Surrogate-model predictions

With estimated HSE06, we obtain for substitutional C on the Ti sublattice next to C at a Ti site in rutile TiO2 (space group P42/mnm) (remark: shallow levels aren't counted) a transition level above valence band (0/-2) of 2.9 eV.
With ML-estimated HSE06, we obtain for the C-on-La substitution with the V_La defect as its nearest neighbour in rhombohedral LaAlO3 (remark: shallow levels aren't counted) a +3/+2 level relative to the VBM of 0.12 eV.
With estimated HSE06, we obtain for substitutional Be on the Al site in the first coordination shell of the Ge_Al substitutional defect in α-Al2O3 (remark: shallow levels aren't counted) a transition level above valence band (-2/-4) of 8.09 eV.
With ML-HSE06, we obtain for the C_Zr-Cl_O complex in monoclinic ZrO2 (space group P21/c) (remark: shallow levels aren't counted) a transition level for -3/-4 relative to the VBM of 5.09 eV.
With estimated HSE06, we obtain for substitutional P on the Si site next to an extra K atom between lattice sites in α-quartz SiO2 (remark: shallow levels aren't counted) a ε(0/-2) above the valence band maximum of 7.41 eV.
Calculations on Ti occupying one Si site immediately neighbouring K at a site normally held by Si in β-Si3N4 with ML-estimated HSE06 (remark: shallow levels aren't counted) yield a thermodynamic charge transition level (-2/-3) from the valence band of 2.71 eV.
With ML-HSE06, we obtain for Nb on La's site next to a vacancy of O in hexagonal La2O3 (remark: shallow levels aren't counted) a (-1/-2) level measured from the valence band maximum of 4.81 eV.
With ML-HSE06, we obtain for Lu on Si's site next to Na on Zr's site in ZrSiO4 (space group I41/amd) (remark: shallow levels aren't counted) a -1/-2 level relative to the VBM of 1.62 eV.
Calculations on a single O vacancy paired with the W_Sn substitutional defect at nearest-neighbour distance in rutile SnO2 (space group P42/mnm) with ML-estimated HSE06 (remark: shallow levels aren't counted) yield a +1/0 level, VBM-referenced of 2.74 eV.
With estimated HSE06, we obtain for a N_i interstitial beside a Lu atom occupying a Ga site in β-Ga2O3 (space group C2/m) (remark: shallow levels aren't counted) a transition level above valence band (+1/0) of 2.25 eV.
Calculations on a N atom at an interstitial site beside Al in place of one Mg atom in rock-salt MgO with surrogate HSE06 (remark: shallow levels aren't counted) yield a ε(+3/+2) above the valence band maximum of 0.68 eV.
With ML-HSE06, we obtain for C in place of one As atom paired with a Nb atom occupying a Ga site in cubic GaAs (remark: shallow levels aren't counted) a transition level above valence band (+1/0) of 0.7 eV.
Calculations on an interstitial H atom as a nearest neighbour of the Mn interstitial in wurtzite AlN with ML-HSE06 (remark: shallow levels aren't counted) yield a +4/+3 charge-state transition energy above the VBM of 0.28 eV.
With surrogate HSE06, we obtain for interstitial potassium neighboring interstitial vanadium in Ge (remark: shallow levels aren't counted) a transition level above valence band (+2/+1) of 0.39 eV.
With ML-estimated HSE06, we obtain for Li occupying one Ge site in the first coordination shell of Hf on the Ge sublattice in rutile GeO2 (space group P42/mnm) (remark: shallow levels aren't counted) a transition level for 0/-1 relative to the VBM of 0.9 eV.
Calculations on the first-neighbour pair formed by a single Mn interstitial and Al at a site normally held by B in bulk hexagonal BN with ML-predicted HSE06 (remark: shallow levels aren't counted) yield a E(+1/0) − E_VBM of 3.03 eV.
With ML-estimated HSE06, we obtain for a complex of magnesium replacing a silicon atom and oxygen replacing a silicon atom in 4H-SiC (remark: shallow levels aren't counted) a thermodynamic charge transition level (+1/0) from the valence band of 0.43 eV.
Calculations on the nearest-neighbour pair of As at a site normally held by C and an extra N atom between lattice sites in cubic diamond (C) with estimated HSE06 (remark: shallow levels aren't counted) yield an energy of the +1/0 transition above the valence band top of 1.79 eV.
With ML-estimated HSE06, we obtain for I replacing an O atom next to Zr substituting for Si in hafnon (HfSiO4) (remark: shallow levels aren't counted) a ε(+2/+1) above the valence band maximum of 1 eV.
With surrogate HSE06, we obtain for F substituting for N next to W at a Ga site in hexagonal GaN (remark: shallow levels aren't counted) a ε(+1/0) above the valence band maximum of 2.87 eV.
With ML-HSE06, we obtain for N on O's site next to interstitial Fe in wurtzite BeO (space group P63mc) (remark: shallow levels aren't counted) a (+3/+2) level measured from the valence band maximum of 0.24 eV.
With ML-estimated HSE06, we obtain for a nearest-neighbor pair of substitutional sodium on the hafnium sublattice and calcium in place of one hafnium atom in polar orthorhombic HfO2 (remark: shallow levels aren't counted) a -3/-5 level relative to the VBM of 2.17 eV.
With ML-HSE06, we obtain for interstitial Ni adjacent to La substituting for Si in Si2N2O (space group Cmc21) (remark: shallow levels aren't counted) a transition level above valence band (+1/0) of 1.34 eV.
With ML-HSE06, we obtain for the Na-on-Hf substitution next to Y at a site normally held by Zr in HfZrO4 (space group Pc) (an ordered alloy) (remark: shallow levels aren't counted) a transition level for +1/0 relative to the VBM of 0.56 eV.
Calculations on one Se atom in place of a host O atom and S on the O sublattice side by side in wurtzite ZnO with surrogate HSE06 (remark: shallow levels aren't counted) yield a transition level above valence band (+2/+1) of 0.48 eV.
With ML-HSE06, we obtain for one Al atom in place of a host In atom next to Ca at a site normally held by Ga in InGaZnO4 (space group P2/m) (an ordered alloy) (remark: shallow levels aren't counted) a transition level above valence band (+1/0) of 0.28 eV.
With estimated HSE06, we obtain for the Sb_Cd-Cl_i pair in cubic CdTe (remark: shallow levels aren't counted) a thermodynamic charge transition level (+2/0) from the valence band of 0.24 eV.
With ML-estimated HSE06, we obtain for Nb on the Mo sublattice adjacent to the Zn_Mo substitutional defect in bulk 2H-MoS2 (remark: shallow levels aren't counted) a transition level above valence band (0/-1) of 0.13 eV.